Neural-network predictions for real and hypothetical materials (not first-principles results):

CsHoTe2 (P63/mmc); ML-r2SCAN+rVV10; valence-band hole effective mass 0.6 m_e
aluminum metaphosphate (AlP3O9) (Cc, No. 9); ML-hybrid DFT (HSE06); predicted VBM–CBM gap 7.9 eV
Rb4Ge3B6O17 (Cc, No. 9); ML-DFT (r2SCAN); B0 41 GPa
AuSc4Mg2Lu3O14 (P1, No. 1), migration of the oxygen vacancy, ion charge: -2, path: the easiest; ML-HSE06 on a learned potential's paths; migration barrier Em 1.1 eV
BaSrCu2Se2F2 (P4mm); ML-DFT (r2SCAN); valence-band hole effective mass 1.1 m_e
Cu4ZnS3 (C2), (20-1) surface; ML-DFT (r2SCAN); VBM depth below vacuum 4.9 eV
CaF2(110) (Fm-3m) covered by SrSe(100) (Fm-3m); ML-r2SCAN+rVV10 with HSE06 band edges; valence-band edge of SrSe above that of CaF2 5.1 eV
Au2SrGeS4 (C2221, No. 20); ML-DFT (r2SCAN) (remark: without LO-TO splitting); highest Γ-point phonon frequency 384 1/cm
tin (Sn) (I41/amd, No. 141), dilute Au impurity; ML-DFT (r2SCAN); heat of solution with respect to the pure elemental solute 0.1 eV
Ca3GeSe2S2 (Cc); ML-r2SCAN+rVV10; B0 50 GPa
Pd8Ga4Mg2Tb (P-1, No. 2); ML-DFT (r2SCAN); B0 126 GPa
Sc0.6Zr0.4O1.7–4H-SiC interface; ML-r2SCAN with hybrid band edges (remark: a learned potential made the glass; this method failed a lab check); conduction band discontinuity (Sc0.6Zr0.4O1.7 minus 4H-SiC) 0.5 eV
Al2Si3N6 (Cm, No. 8), interstitial sodium atom; an ML model of the study of a defect (r2SCAN, against HSE06's band edges) (remark: further charges may be stable); defect formation energy at mid-gap under the most favorable growth conditions 1.1 eV
Ba2Ge2BiNi8Ti7O32 (P1), (10-1) surface; ML-r2SCAN+U; surface energy σ 1.2 J/m2
RbDyO2(10-14) (R-3m) covered by SrMg2N2(10-11) (P-3m1); ML-r2SCAN+rVV10 with HSE06 band edges (remark: 4f levels left out); valence-band edge of SrMg2N2 above that of RbDyO2 2.2 eV
calcium selenide (CaSe) (Fm-3m, No. 225), interstitial selenium (Se_i) diffusion, path: the easiest; ML-HSE06 on a learned potential's paths; migration barrier Em 0.2 eV
Ba10Sr6MgPPd2 (P4/nmm, No. 129); ML-DFT (r2SCAN); Drude plasma frequency 1.5 eV
Sn2PdZnCa (P4/nmm, No. 129); ML-DFT (r2SCAN); formation enthalpy -0.5 eV/atom
TiSi3C4 (R3m), N on C's site; an ML model of the study of a defect (r2SCAN, against HSE06's band edges) (remark: further charges may be stable); defect formation energy at mid-gap under the most favorable growth conditions -0.3 eV
amorphous Si56Al44 oxide; ML-DFT (r2SCAN) (remark: a learned potential made the glass); predicted bandgap with tail states 4.6 eV
Si0.28125Ge0.71875/Si0.3125Ge0.6875 on GaAs(110); ML-HSE06+SOC (remark: this method failed a lab check); conduction-band edge of Si0.3125Ge0.6875 above that of Si0.28125Ge0.71875 0.0 eV
TiPt8 contact to diamond(111); ML-r2SCAN with HSE06 band edges (remark: this method failed a lab check); φBn 4.3 eV
C (R-3m), dilute Ag solute; ML-r2SCAN+rVV10; heat of solution with respect to the pure elemental solute 7.5 eV
K2NHS2O7 (P21/c); ML-DFT (r2SCAN); predicted VBM–CBM gap 6.1 eV